| crystal | space group | theory | abs((N_↑ − N_↓)/(N_↑ + N_↓)) at EF [%] |
|---|---|---|---|
| FeSc3O | P4/mmm | ML-r2SCAN | 6.1 |
| Co6Sc7 | R-3m | ML-r2SCAN | 2.6 |